Surrogate-model predictions

* P63/mmc WS2(0001) on I4/mmm Sr2ZnN2(110): surrogate r2SCAN+rVV10 W_sep 0.5 J/m^2
* cubic LuPd (111)/cubic Ir (111): surrogate r2SCAN+rVV10 W_sep 4.07 J/m^2